Estimates, from a fitted model

Properties of RbGd2CuSe3.7S0.3
ML-estimated fundamental gap: 2.02 eV